ML estimates for possibly hypothetical materials.

At the ML-r2SCAN+rVV10 with HSE06 band edges level, a lithium-on-beryllium substitution (Li_{Be}) in orthorhombic BeHg2Te3 (space group Cmc21, No. 36) (remark: further charges may be stable) shows a transition level above valence band (0/-1) of 0.01 eV. According to ML-DD-RSH-CAM, Li on Cd's site in Cd4SSe3 (space group R3m) (remark: further charges may be stable) has a transition level above valence band (0/-1) of 0.25 eV. At the ML-HSE06 level, an aluminum-on-titanium substitution (Al_{Ti}) in rhombohedral TiMgO3 (space group R-3, No. 148) (remark: further charges may be stable) shows a transition level above valence band (0/-1) of 1.01 eV. According to ML-r2SCAN+rVV10 with HSE06 band edges, a nitrogen-on-sulfur substitution (N_{S}) in rhombohedral ordered Mg0.2Cd0.8S (space group R3m, No. 160) (remark: further charges may be stable) has a transition level above valence band (0/-1) of 0.63 eV. At the ML-DD-RSH-CAM level, Sn on S's site in MgSnS2 (space group I-42d) (remark: further charges may be stable) shows a transition level above valence band (0/-1) of 1.48 eV. At the ML-r2SCAN with HSE06 band edges level, the hydrogen interstitial (H_{i}) in triclinic AgBi3O10P2 (space group P1, No. 1) (remark: further charges may be stable) shows a transition level above valence band (0/-1) of 2.88 eV. At the ML-DD-RSH-CAM level, a selenium-on-bromine substitution (Se_{Br}) in trigonal CaBr2·6H2O (space group P321, No. 150) (remark: further charges may be stable) shows a transition level above valence band (0/-1) of 3.63 eV. At the ML-r2SCAN with HSE06 band edges level, a magnesium-on-copper substitution (Mg_{Cu}) in rhombohedral ScCuO2 (space group R-3m, No. 166) (remark: further charges may be stable) shows a transition level above valence band (0/-1) of 2.84 eV.